Estimates for ideal, clean interfaces

Q: What does surrogate r2SCAN+rVV10 give for a trigonal Ta2C(0001)/bcc Cs(110) stack?
A: The W_sep is 0.91 J/m2.

Task: estimate the surrogate r2SCAN+rVV10 result for a cubic TaN(100)/trigonal Ni2In3(01-11) stack.
Answer: W_sep 1.74 J/m2

Q: What does surrogate r2SCAN+rVV10 give for a hexagonal TaSi2(0001)/hexagonal V2AlC(0001) stack?
A: The W_sep is 5.82 J/m2.

Q: What does surrogate r2SCAN+rVV10 give for a tetragonal SrTiN2(001)/cubic SrS(100) stack?
A: The W_sep is 0.49 J/m2.

Q: What does surrogate r2SCAN+rVV10 give for a cubic Ge(100)/cubic RbCaF3(100) stack?
A: The W_sep is 0.43 J/m2.

Q: What does surrogate r2SCAN+rVV10 give for an α-Pt2Si(100)/tetragonal FePd(001) stack?
A: The W_sep is 3.75 J/m2.

Q: What does surrogate r2SCAN+rVV10 give for Pmmn RuB2(100) on Im-3m Fe(110)?
A: The W_sep is 4.24 J/m2.

Q: What does surrogate r2SCAN+rVV10 give for a rutile RuO2(110)/cubic GaN(100) stack (remark: this method failed a lab check: work of separation)?
A: The W_sep is 4.24 J/m2.

Q: What does surrogate r2SCAN+rVV10 give for Cmcm ZrSi2(021) on R-3m PtCoO2(01-12)?
A: The W_sep is 2.49 J/m2.

Task: estimate the surrogate r2SCAN+rVV10 result for a tetragonal NbTe4(100)/hexagonal Pt2Ge(10-11) stack.
Answer: W_sep 1.43 J/m2

Q: What does surrogate r2SCAN+rVV10 give for Pm-3m YPd3(111) on Fm-3m BaF2(111) (remark: this method failed a lab check: work of separation)?
A: The W_sep is 0.8 J/m2.

Task: estimate the surrogate r2SCAN+rVV10 result for a CaCu5-type ThIr5(11-21)/B2 ErMg(111) stack.
Answer: W_sep 4.28 J/m2